We used a machine-learned model to estimate what the named method would give for every value below; these are not calculations or measurements. Some random noise has been added.

The ML-estimated r²SCAN data give the separation energy per unit area (after relaxation, impurity kept on the side that minimizes the energy) for Ir(001)/RuB₂(110) with 12.5 atoms/nm² of chlorine between film and substrate (remark: not checked against measurements) as 1.13 J/m^2.
Note that the ML-estimated r²SCAN film-substrate work of separation (including relaxation, with the impurity remaining on the surface where it is more stable) for Fe(110)/O-terminated PdCoO₂(0001) with 1.0e15 hydrogen atoms per square centimetre between film and substrate (remark: not checked against measurements) is about 2.3 J/m^2.
For Bi on S's site next to W on Zn's site in zinc-blende ZnS (F-43m), the binding energy of the complex (neutral defects, positive = bound) expected from ML-estimated HSE is about 3.4 eV.
Next is chlorine at an interstitial site located at the SiGe(001)/Ca boundary (remark: an idealized interface), where ML-estimated r²SCAN puts the minimum segregation energy (interface minus semiconductor interior, at the most favourable site) at -6.7 eV.
[ML-estimated r²SCAN] The bulk-to-interface transfer energy (dopant energy at the best interface site minus that in the semiconductor) for the a-Sc₀.₉Al₀.₁O₁.₅/Si(001) interface with one vanadium atom in an interstitial position (remark: an idealized interface; a learned potential made the glass) is -1.4 eV.
Our ML-estimated HSE estimate of the association energy (energy released on pairing) for neutral pair from neutral constituents for interstitial Au next to interstitial Fe in theta-Al2O3 (C2/m) is 2.4 eV.
For the binding energy Eb (positive if bound) for neutral pair from neutral constituents of the Mn-W pair (Mnᵢ–W(Zr)) in tetragonal ZrSiO₄ (zirconium silicate) (I4₁/amd), ML-estimated HSE yields 4.90 eV.
Using ML-estimated r²SCAN, we find that the work of separation after relaxation for Rh(111) on LiF(001) with oxygen at a coverage of 1/3 ML where the two meet (remark: not checked against measurements) is 0.1 J/m^2.
If you need the binding energy (positive if they attract) (between neutral defects) for the (Au_Zr + Cᵢ) complex in monoclinic ZrO₂, ML-estimated HSE gives 1.9 eV.
